- ZrTiAuN in Cmcm: ML-r²SCAN shear modulus G 83 GPa
- calcium in nickel at 800 K: ML-r²SCAN free energy change per solute atom on segregation from the bulk to grain boundaries -1.59 eV
- (001)-oriented ScMoInP₃ surface in C2: ML-r²SCAN surface energy σ 0.60 J/m^2
- Be₂SiS₂Cl₄ in Ibam: ML-r²SCAN formation energy -1.31 eV atom⁻¹
- (0001)-oriented Cr₂Mo₄YbAsC₄ surface in P6̄m2: ML-RPBE RPBE ΔE_ads(*H) -0.74 eV
- melt-quenched amorphous P₂₁.₃Si₉.₁Zr₄.₅O₃₄.₅N₃₀.₆: ML-r²SCAN (remark: a learned potential made the glass) static relative permittivity 8.1
- Th₂As₂O in Pnma: ML-r2SCAN+rVV10 formation energy -2.31 eV atom⁻¹
- melt-quenched amorphous germanium-antimony-phosphorus-tellurium (46 at.% Ge, 25 at.% Sb, 12 at.% P and 17 at.% Te): ML-r2SCAN+rVV10 (remark: a learned potential made the glass) dens. 5.42 g cm⁻³
- melt-quenched amorphous Hf/Si-doped MgO (7 cation % Hf and 4 cation % Si): ML-r2SCAN with HSE06's shift (remark: a learned potential made the glass; this method failed a lab check) estimated Tauc gap energy ET 4.68 eV
- (011̄2)-oriented Lu₃Fe₇Rh₂ surface in R3̄m: ML-r²SCAN electron work function 3.72 eV
- AuSn contact to SiGe(110): ML-r2SCAN with HSE06 band edges (remark: this method failed a lab check) φBn 0.84 eV
- VRh₃Zn₂ in Cmmm: ML-r²SCAN plasma frequency ωp 2.49 eV
- Ce(111)/valentinite-structured Sb₂O₃(100): ML-r2SCAN+rVV10 with HSE06 band edges φBn 0.70 eV
- Bi4Se3S3 in P3m1: ML-r2SCAN+rVV10 shear modulus G 19.6 GPa
- (110)-oriented MgTa₂N₄ surface in P4₁22, from the bulk band edges: ML-r²SCAN valence band maximum below the vacuum level 5.15 eV
- amorphous Si65C15N20 at 1.516 g/cm³: ML-r2SCAN+rVV10 (remark: a learned potential made the glass) energy of formation 0.05 eV atom⁻¹